Rough figures, taken from calculations and perturbed at random

Task: estimate the approximate HSE06 result for Al at a site normally held by Hf adjacent to In occupying one Hf site in monoclinic HfO2 (remark: the host may rearrange around Al_Hf–In_Hf(+1); a lower state of Al_Hf–In_Hf(+1) may be missing; the host may rearrange around Al_Hf–In_Hf(0)).
Answer: +1/0 charge-state transition energy above the VBM -0.02 eV